{"compound": "amorphous Hf76P17Nb7 oxide", "method": "ML-r²SCAN+rVV10", "remark": "a learned potential made the glass", "mean bond length [Å]": 2.031}
{"compound": "amorphous Hf46Zr32B12Ta10 oxide", "method": "ML-r²SCAN+rVV10", "remark": "a learned potential made the glass", "mean bond length [Å]": 2.061}